Using BPO0.4S3.6? Its ML-estimated fundamental band gap is 3.5 eV.
Using Al₂CaGd₂O₇? Its ML-estimated modulus of compression is 150 GPa.